Estimated by a model fitted to DFT

With estimated r²SCAN+rVV10, we obtain for Pm$\bar{3}$m Ni$_3$Si(110) on a Cmcm ZrGe$_2$(010) substrate a separation work of 3.88 J/m^2.
With estimated r²SCAN+rVV10, we obtain for P$\bar{6}$m2 WC(10$\bar{1}$0) on a Fm$\bar{3}$m Co$_2$MnGa(110) substrate a separation work of 4.62 J/m^2.
Calculations on P$\bar{3}$m1 HfTe$_2$(0001) on a C2/m As$_2$Te$_3$(100) substrate with estimated r²SCAN+rVV10 (remark: this method failed a lab check: work of separation) yield a separation work of 0.21 J/m^2.
With estimated r²SCAN+rVV10, we obtain for P$\bar{3}$m1 CaCd$_2$Sb$_2$(0001) on a P4/nmm LaOF(100) substrate a separation work of 0.83 J/m^2.